Machine-learning estimates, not calculations

With ML-estimated hybrid DFT (HSE06), we obtain for B on Si's site next to interstitial Mn in beta-Si3N4 (space group P63/m) a pairing energy (B_Si^-1 + Mn_i^-1 ⇌ (B_Si–Mn_i)^-2, isolated defects minus complex) of -0.08 eV.
With ML-predicted hybrid DFT (HSE06), we obtain for an arsenic dopant on a zirconium site paired with a chromium interstitial (As_Zr–Cr_i) in baddeleyite (ZrO2) a pairing energy (As_Zr^-1 + Cr_i^+1 ⇌ (As_Zr–Cr_i)^0, isolated defects minus complex) of 1.19 eV.
With surrogate hybrid DFT (HSE06), we obtain for a calcium dopant on a hafnium site paired with a cadmium dopant on a hafnium site (CaHf–CdHf) in m-HfO2 a pairing energy (Ca_Hf^-2 + Cd_Hf^-2 ⇌ (Ca_Hf–Cd_Hf)^-4, isolated defects minus complex) of -0.71 eV.
Calculations on an yttrium dopant on an aluminum site paired with a manganese interstitial (Y_Al–Mn_i) in theta-Al2O3 with ML-predicted hybrid DFT (HSE06) yield a pairing energy (neutral pair from neutral constituents, isolated defects minus complex) of 0.3 eV.
With ML-hybrid DFT (HSE06), we obtain for a phosphorus dopant on a nitrogen site paired with a potassium interstitial (P_N–K_i) in gallium nitride (GaN) a pairing energy (P_N^0 + K_i^+1 ⇌ (P_N–K_i)^+1, isolated defects minus complex) of 0.18 eV.
With estimated hybrid DFT (HSE06), we obtain for a copper dopant on a gallium site paired with a magnesium dopant on a gallium site (CuGa–MgGa) in gallium arsenide (GaAs) a pairing energy (p-type limit, E_F = E_v, isolated defects minus complex) of 0.16 eV.
With estimated hybrid DFT (HSE06), we obtain for a bismuth dopant on a silicon site paired with a chlorine interstitial (Bi_Si–Cl_i) in 4H-SiC a pairing energy (Bi_Si^+1 + Cl_i^-1 ⇌ (Bi_Si–Cl_i)^0, isolated defects minus complex) of 0.92 eV.
With ML-estimated hybrid DFT (HSE06), we obtain for a phosphorus dopant on an aluminum site paired with a zirconium dopant on an aluminum site (PAl–ZrAl) in aluminum nitride (AlN) a pairing energy (P_Al^0 + Zr_Al^0 ⇌ (P_Al–Zr_Al)^0, isolated defects minus complex) of 1.21 eV.
Calculations on an oxygen-on-zinc antisite defect paired with a zinc interstitial (O_Zn–Zn_i) in zinc oxide (ZnO) with surrogate hybrid DFT (HSE06) yield a pairing energy (O_Zn^-1 + Zn_i^+2 ⇌ (O_Zn–Zn_i)^+1, isolated defects minus complex) of 3.4 eV.
Calculations on a rhenium dopant on a scandium site paired with an oxygen vacancy (ReSc–VO) in cubic Sc2O3 with ML-hybrid DFT (HSE06) yield a pairing energy (Re_Sc^0 + V_O^0 ⇌ (Re_Sc–V_O)^0, isolated defects minus complex) of 1.01 eV.
Calculations on a magnesium dopant on a zirconium site paired with a sodium dopant on a zirconium site (MgZr–NaZr) in ordered Hf0.5Zr0.5O2 (space group Pc, #7) (alloy in an ordered configuration) with estimated hybrid DFT (HSE06) yield a pairing energy (Mg_Zr^0 + Na_Zr^-1 ⇌ (Mg_Zr–Na_Zr)^-1, isolated defects minus complex) of 1.42 eV.
Calculations on Ge on Ti's site next to Ti on O's site in anatase TiO2 (space group I41/amd) with estimated hybrid DFT (HSE06) yield a pairing energy (Ge_Ti^0 + Ti_O^+4 ⇌ (Ge_Ti–Ti_O)^+4, isolated defects minus complex) of 0.79 eV.